Estimates for ideal, clean interfaces

{"formula": "hexagonal MnAs(10-10) on top of 413 MAX phase AlTi₄N₃(0001)", "xc": "surrogate r2SCAN+rVV10", "separation work [J/m2]": 3.12}
{"formula": "Im-3m K(110) on R-3m MoB2(01-12)", "xc": "surrogate r2SCAN+rVV10", "separation work [J/m2]": 1.24}
{"formula": "cubic LaPd₃(100) on top of cubic Co₂MnGa(100)", "xc": "surrogate r2SCAN+rVV10", "separation work [J/m2]": 4.68}
{"formula": "hexagonal LaCu₂(10-10) on top of orthorhombic V₂B₃(111)", "xc": "surrogate r2SCAN+rVV10", "separation work [J/m2]": 3.05}
{"formula": "orthorhombic BiVO₄(010) on top of α-Li₃N(10-10)", "xc": "surrogate r2SCAN+rVV10", "separation work [J/m2]": 0.9}
{"formula": "cubic LaSb(100) on top of orthorhombic Nb₂B₃(010)", "xc": "surrogate r2SCAN+rVV10", "separation work [J/m2]": 2.74}
{"formula": "face-centered cubic Ni(111) on top of chalcopyrite CuAlTe₂(001)", "xc": "surrogate r2SCAN+rVV10", "remark": "this method failed a lab check: work of separation", "separation work [J/m2]": 1.96}
{"formula": "NiAl(110) on a PdSi(111) (MnP type) substrate", "xc": "surrogate r2SCAN+rVV10", "remark": "this method has passed no lab check, and failed one on pairs that react", "ideal work of separation (W_sep) [J/m2]": 2.49}